Properties predicted by machine learning

ML-r2SCAN+rVV10 predicts that Si0.57Ca0.25Al0.18O0.99N0.45 glass (remark: a learned potential made the glass) has a Young's modulus of 112 GPa.
ML-r²SCAN predicts that the a-SiO2/a-HfO2 heterostructure with a ternary oxide interlayer of 75 cation% La and 25 cation% V (remark: a learned potential made the glass; this method failed a lab check; the HfO2 is largely crystalline) has a threshold shift of -0.50 V.
ML-HSE06 with spin–orbit coupling gives InAlP (In content 68.75%)/GaAsSb (Sb content 12.5%) on a (001) GaAs substrate (remark: this method failed a lab check) a hole barrier from the first layer into the second of -0.8 eV.
ML-r2SCAN+rVV10 gives MgTe5 [P-3m1] an energy of formation of -0.2 eV/atom.